Machine-learning estimates, not calculations

{"compound": "monoclinic HfO2", "space_group": "P21/c", "system": "vacancy of Hf next to a vacancy of Hf", "method": "ML-predicted DFT-HSE06", "binding energy (positive if they attract) (v_Hf(-2) + v_Hf(-1) → v_Hf–v_Hf(-3)) [eV]": 1.54}
{"compound": "diamond cubic silicon", "system": "Vac_Si–Fe_i", "method": "surrogate DFT-HSE06", "binding energy (positive if they attract) (between neutral defects) [eV]": 2.13}
{"compound": "sapphire (aluminium oxide)", "system": "Y_Al–H_i", "method": "ML-estimated DFT-HSE06", "binding energy (positive if they attract) (between neutral defects) [eV]": 0.13}